# A fitted model's guesses (not calculations)

Calculations on migration of the Zn vacancy in hexagonal Pr₂ZnN (space group P6₃/mmc, No. 194) (path: the easiest) with ML-r2SCAN on a learned potential's paths yield a migration barrier of 0.6 eV.
Calculations on O migration by the vacancy mechanism in NdNbO4 (space group C2/c) (charge: -2, path: the easiest) with ML-r2SCAN on a learned potential's paths yield a migration barrier of 0.5 eV.
Calculations on interstitial In diffusion in cubic InP (space group F-43m, No. 216) (ion charge: 3, path: the easiest) with ML-r2SCAN+rVV10 on a learned potential's paths yield a migration barrier of 0.9 eV.
With ML-HSE06 on a learned potential's paths, we obtain for Cl migration by the vacancy mechanism in DyMoO4Cl (space group C2/m) (charge: -1, path: the easiest) a migration barrier of 1.1 eV.
With ML-HSE06 on a learned potential's paths, we obtain for migration of the F vacancy in monoclinic K₂Mg₄TiF₁₄ (space group C2/m, No. 12) (ion charge: -1, path: the easiest) a migration barrier of 0.4 eV.
With ML-r2SCAN+rVV10 on a learned potential's paths, we obtain for Cd migration by the interstitial mechanism in CdInBr2F (space group P21/m) (charge: 2, path: the easiest) a migration barrier of 0.4 eV.
Calculations on migration of the F vacancy in monoclinic Cu₄Mg(CN₂)₄F₂ (space group P2₁/c, No. 14) (ion charge: -1, path: the easiest) with ML-r2SCAN on a learned potential's paths yield a migration barrier of 1.4 eV.
Calculations on migration of the La vacancy in orthorhombic LaGaO₃ (space group Pnma, No. 62) (ion charge: 3, path: the easiest) with ML-HSE06 on a learned potential's paths yield a migration barrier of 3.5 eV.
Calculations on Sn migration by the interstitial mechanism in Sr2Sn (space group Fm-3m) (path: the easiest) with ML-r2SCAN on a learned potential's paths yield a migration barrier of 0.9 eV.
Calculations on migration of the Ga vacancy in cubic ordered GaSb₀.₂₅As₀.₇₅ (space group P-43m, No. 215) (ion charge: 3, path: the easiest) with ML-HSE06 on a learned potential's paths yield a migration barrier of 1.7 eV.
With ML-r2SCAN+rVV10 on a learned potential's paths, we obtain for interstitial Cu diffusion in tetragonal Cu₂MgSiTe₄ (space group I-42m, No. 121) (ion charge: 1, path: the easiest) a migration barrier of 0.2 eV.
Calculations on Nd migration by the vacancy mechanism in NdYSc2O6 (space group Pmn21) (charge: 2, path: the easiest) with ML-r2SCAN on a learned potential's paths yield a migration barrier of 3.4 eV.
Calculations on migration of the P vacancy in orthorhombic Pd₃P (space group Pnma, No. 62) (path: the easiest) with ML-r2SCAN on a learned potential's paths yield a migration barrier of 1.1 eV.
With ML-HSE06 on a learned potential's paths, we obtain for migration of the Al vacancy in hexagonal Al₄SiS₄ (space group P6₃mc, No. 186) (ion charge: 3, path: the easiest) a migration barrier of 1.2 eV.
Calculations on migration of the Sr vacancy in tetragonal SrCuBiSb (space group P4/nmm, No. 129) (path: the easiest) with ML-r2SCAN+rVV10 on a learned potential's paths yield a migration barrier of 1.2 eV.
Calculations on migration of the vanadium vacancy in orthorhombic V₃Se₄ (space group Pbam, No. 55) (ion charge: 3, path: the easiest) with ML-HSE06 on a learned potential's paths yield a migration barrier of 1.4 eV.
With ML-r2SCAN on a learned potential's paths, we obtain for O migration by the vacancy mechanism in SrTaO3 (space group Pm-3m) (path: the easiest) a migration barrier of 1.9 eV.
With ML-HSE06 on a learned potential's paths, we obtain for migration of the Cl vacancy in orthorhombic Pr₂Ti₃O₈Cl₂ (space group Pbcn, No. 60) (ion charge: 1, path: the easiest) a migration barrier of 1.0 eV.
Calculations on Sr migration by the vacancy mechanism in Sr3GeO (space group Pnma) (charge: 2, path: the easiest) with ML-r2SCAN+rVV10 on a learned potential's paths yield a migration barrier of 0.5 eV.
With ML-r2SCAN on a learned potential's paths, we obtain for migration of the O vacancy in tetragonal Sr₃In₂O₆ (space group I4/mmm, No. 139) (ion charge: -2, path: the easiest) a migration barrier of 0.5 eV.
Calculations on I migration by the vacancy mechanism in Sc4SiSe2I (space group P2/m) (path: the easiest) with ML-r2SCAN on a learned potential's paths yield a migration barrier of 1.7 eV.
Calculations on Y migration by the interstitial mechanism in YN (space group F-43m) (charge: 3, path: the easiest) with ML-HSE06 on a learned potential's paths yield a migration barrier of 1.5 eV.
With ML-r2SCAN on a learned potential's paths, we obtain for Ag migration by the vacancy mechanism in Ag2ZnSiS4 (space group Pc) (charge: 1, path: the easiest) a migration barrier of 0.5 eV.
Calculations on migration of the Zn vacancy in orthorhombic Zn₂SiO₄ (space group Pnma, No. 62) (ion charge: 2, path: the easiest) with ML-r2SCAN+U on a learned potential's paths yield a migration barrier of 0.8 eV.